ML estimates for known or invented materials (not first-principles results):

With ML-DFT (r2SCAN), we obtain for Ag2ZnSiTe2Se2 (space group C2) a largest longitudinal e of 0.19 C/m².
Calculations on hexagonal NaZnAs (space group P6$_3$mc) with ML-r2SCAN+rVV10 and r2SCAN yield a largest longitudinal e of 0.41 C/m².
Calculations on orthorhombic Ba$_2$OSe (space group Pmn2$_1$) with ML-r2SCAN+rVV10 and r2SCAN yield a largest longitudinal e of 0.82 C/m².
With ML-r2SCAN+U and HSE06, we obtain for monoclinic La$_3$YCo$_4$O$_{12}$ (space group Pm) a largest longitudinal e of 0.36 C/m².
With ML-r2SCAN+rVV10 and r2SCAN, we obtain for orthorhombic RaZnTe$_2$ (space group Pmc2$_1$) a largest longitudinal e of 0.27 C/m².
With ML-r2SCAN+rVV10 and r2SCAN, we obtain for orthorhombic La$_3$GaSe$_6$ (space group Cmc2$_1$) a largest longitudinal e of 0.06 C/m².
With ML-r2SCAN+rVV10 and r2SCAN, we obtain for monoclinic B$_{12}$H$_{22}$MgO$_{14}$ (space group C2) a largest longitudinal e of 0.13 C/m².
With ML-r2SCAN+rVV10 and r2SCAN, we obtain for monoclinic In$_2$O$_5$ (space group Cc) a largest longitudinal e of 1.72 C/m².
With ML-DFT (r2SCAN), we obtain for trigonal BaGeIrO$_6$ (space group P312) a largest longitudinal e of 0.22 C/m².
With ML-r2SCAN+U+rVV10 and HSE06, we obtain for cubic C$_3$H$_3$MnTlO$_6$ (space group P2$_1$3) a largest longitudinal e of 0.13 C/m².
Calculations on orthorhombic BaMg$_2$MoN$_4$ (space group Pmn2$_1$) with ML-DFT (r2SCAN) yield a largest longitudinal e of 0.57 C/m².
With ML-r2SCAN+U, we obtain for monoclinic Mn$_6$V$_3$CrBiTeO$_{21}$ (space group Pm) a largest longitudinal e of 0.70 C/m².
With ML-DFT (r2SCAN), we obtain for orthorhombic Mg$_2$NbN$_3$ (space group Cmc2$_1$) a largest longitudinal e of 1.90 C/m².
Calculations on tetragonal ordered MgTe$_{0.75}$S$_{0.25}$ (space group P$\bar{4}$m2) with ML-r2SCAN+rVV10 and r2SCAN yield a largest longitudinal e of 0.23 C/m².
Calculations on hexagonal barium oxychloride (Ba$_4$OCl$_6$) (space group P6$_3$mc) with ML-r2SCAN+rVV10 and r2SCAN yield a largest longitudinal e of 0.35 C/m².
Calculations on monoclinic CaSi$_4$O$_9$ (space group C2) with ML-DFT (r2SCAN) yield a largest longitudinal e of 0.69 C/m².
Calculations on trigonal MgZn$_2$Hg$_3$S$_2$O$_4$ (space group P3m1) with ML-r2SCAN+rVV10 and r2SCAN yield a largest longitudinal e of 0.59 C/m².
With ML-DFT (r2SCAN), we obtain for SrMg2WN4 (space group Pmn21) a largest longitudinal e of 0.77 C/m².
With ML-DFT (r2SCAN), we obtain for tetragonal Y$_4$Cu$_4$O$_4$Se$_3$Ru (space group P4mm) a largest longitudinal e of 0.26 C/m².
With ML-DFT (r2SCAN), we obtain for tetragonal Na$_2$GaAlO$_4$ (space group I$\bar{4}$) a largest longitudinal e of 0.91 C/m².
Calculations on austinite (calcium zinc arsenate hydroxide) with ML-DFT (r2SCAN) yield a largest longitudinal e of 0.07 C/m².
With ML-DFT (r2SCAN), we obtain for orthorhombic Cs$_2$LiAsO$_4$ (space group Cmc2$_1$) a largest longitudinal e of 0.07 C/m².
Calculations on rhombohedral Ac$_4$As$_6$Se$_6$S$_9$ (space group R3m) with ML-r2SCAN+rVV10 and r2SCAN yield a largest longitudinal e of 0.51 C/m².
Calculations on orthorhombic SrBe$_4$O$_5$ (space group Cmm2) with ML-r2SCAN+rVV10 and r2SCAN yield a largest longitudinal e of 0.58 C/m².
With ML-r2SCAN+rVV10 and r2SCAN, we obtain for Fe4Te3S (space group P63mc) a largest longitudinal e of 0.15 C/m².
With ML-r2SCAN+U and HSE06, we obtain for monoclinic InGaRhF$_6$ (space group C2) a largest longitudinal e of 0.28 C/m².
With ML-DFT (r2SCAN), we obtain for monoclinic Ag$_4$BeGe$_2$S$_7$ (space group Cc) a largest longitudinal e of 0.34 C/m².
Calculations on tetragonal strontium magnesium disilicate (Sr$_2$MgSi$_2$O$_7$) (space group P$\bar{4}$2$_1$m) with ML-DFT (r2SCAN) yield a largest longitudinal e of 0.05 C/m².
Calculations on KRb₃Zn₂Si₂Ag₄S₄ (space group Fmm2, no. 42) with ML-DFT (r2SCAN) yield a largest longitudinal e of 0.23 C/m².
With ML-r2SCAN+U and HSE06, we obtain for CaMn4Al7IO16 (space group P1) a largest longitudinal e of 0.79 C/m².
With ML-r2SCAN+U and HSE06, we obtain for CuZn2TeO6 (space group P1) a largest longitudinal e of 1.33 C/m².
Calculations on orthorhombic Ga$_2$SnO$_4$ (space group Ama2) with ML-DFT (r2SCAN) yield a largest longitudinal e of 1.11 C/m².